ML estimates for known or invented materials

Compound & Space group & Case & Functional & Remark & Result \\
\hline
Ag2 Cd1 Ge1 Se1 Te3 & Cm, No. 8 & cadmium-site boron & ML-DD-RSH-CAM & further charges may be stable & (+/0) thermodynamic transition level above the valence band edge 0.7 eV \\
interface of YInO$_{3}$ with KTa$_{0.25}$Nb$_{0.75}$O$_{3}$, coherently strained to (001)-oriented K$_{0.5}$Na$_{0.5}$NbO$_{3}$ & - & - & an ML model of a dielectric-dependent hybrid with spin–orbit coupling & this method failed a lab check & conduction band step from YInO$_{3}$ to KTa$_{0.25}$Nb$_{0.75}$O$_{3}$ -2.0 eV \\
MnFeAs2 & C2/m & (100) surface & ML-r²SCAN & - & work function Φ 4.9 eV \\
Ni$_{2}$Si(101) contact on Xe(111) & - & - & ML-r²SCAN+rVV10 with HSE06 band edges & this method failed a lab check & φ$_{Bn}$ 3.4 eV \\
Ge1 Hf1 K1 Na1 O5 & P2$_{1}$, No. 4 & - & ML-DD-RSH-CAM with spin-orbit coupling & - & estimated VBM–CBM gap 7.5 eV \\
Al1 Mo5 O9 & Cm, No. 8 & (010) facet & ML-r²SCAN & - & work function Φ 4.5 eV \\
monolayer ZrNCl/Cr(110) & - & - & ML-r²SCAN+rVV10 with HSE06 band edges & this method failed a lab check & φ$_{Bn}$ -0.1 eV \\
Nb3 Zn2 & Pnn2, No. 34 & - & ML-r²SCAN & - & estimated VBM–CBM gap 0.0 eV \\
Pb1 S4 Sr1 & P4/nbm, No. 125 & (001) facet & ML-r²SCAN & - & E$_{vac}$ − E$_{VBM}$ 5.0 eV \\
iridium & P6$_{3}$/mmc, No. 194 & dilute Hf solute & ML-r²SCAN & - & solution energy relative to the elemental solute -2.5 eV \\
interface of Ba$_{0.5}$Sr$_{0.5}$ZrO$_{3}$ with Ba$_{0.5}$Ca$_{0.5}$HfO$_{3}$, coherently strained to (001)-oriented KTa$_{0.5}$Nb$_{0.5}$O$_{3}$ & - & - & an ML model of a dielectric-dependent hybrid with spin–orbit coupling & this method failed a lab check & conduction band step from Ba$_{0.5}$Sr$_{0.5}$ZrO$_{3}$ to Ba$_{0.5}$Ca$_{0.5}$HfO$_{3}$ 0.5 eV \\
interface of Al$_{0.1875}$Ga$_{0.8125}$P with Al$_{0.5625}$Ga$_{0.4375}$As$_{0.6875}$P$_{0.3125}$, coherently strained to (110)-oriented Al$_{0.1875}$Ga$_{0.8125}$P & - & - & ML-HSE06 with spin–orbit coupling & this method failed a lab check & valence band step from Al$_{0.5625}$Ga$_{0.4375}$As$_{0.6875}$P$_{0.3125}$ to Al$_{0.1875}$Ga$_{0.8125}$P -0.4 eV \\
Sn(101)/OsAs$_{2}$(010) & - & - & ML-r²SCAN+rVV10 & this method failed a lab check & interfacial work of separation 1.4 J/m2 \\
ScNiPtSn & F-43m & - & ML-r²SCAN & - & plasma frequency ω$_{p}$ 4.8 eV \\
At1 Lu1 Ni1 O6 & P4$_{2}$nm, No. 102 & - & ML-r²SCAN+U & - & electron effective mass 0.5 m_0 \\
In0.0625Al0.625Ga0.3125N/In0.125Al0.875N on GaN(10−10) & - & - & ML-HSE06 with spin–orbit coupling & this method failed a lab check & valence band step from In$_{0.125}$Al$_{0.875}$N to In$_{0.0625}$Al$_{0.625}$Ga$_{0.3125}$N 0.1 eV \\
largely disordered Zn$_{3}$Zr electrode on a-Al$_{2}$O$_{3}$, interfacial oxygen 2 nm⁻² & - & - & ML-r²SCAN & a learned potential made the glass & unrelaxed work of separation 2.8 J/m2 \\
C$_{4}$H$_{7}$I$_{2}$NS$_{2}$ & Cc, No. 9 & - & ML-HSE06 & - & estimated VBM–CBM gap 3.0 eV \\
Zr4Si4As2SeS & P4/nmm & - & ML-r²SCAN & - & bulk elastic modulus 120 GPa \\
In0.9375Ga0.0625P/Al0.375Ga0.625As0.5625Sb0.4375 on InP(001) & - & - & ML-HSE06 with spin–orbit coupling & this method failed a lab check & conduction band step from In$_{0.9375}$Ga$_{0.0625}$P to Al$_{0.375}$Ga$_{0.625}$As$_{0.5625}$Sb$_{0.4375}$ 0.5 eV \\
As1 In1 Mg1 Si1 Sr1 & P222$_{1}$, No. 17 & - & ML-r²SCAN & - & high-frequency dielectric constant ε$_{∞}$ (r2SCAN) 13 \\
monolayer α-In2Se3 (octahedral In down) on Ag(100) & - & - & ML-r²SCAN+rVV10 with HSE06 band edges & this method failed a lab check & φ$_{Bn}$ -0.5 eV \\
Ba2LaCu2TaO8 & I4/mcm & - & ML-r²SCAN & - & electron effective mass 1.0 m_0 \\
Cr1 K1 Li1 O4 & Cc, No. 9 & - & ML-GW (G₀W₀@r²SCAN) & - & estimated VBM–CBM gap 6.1 eV \\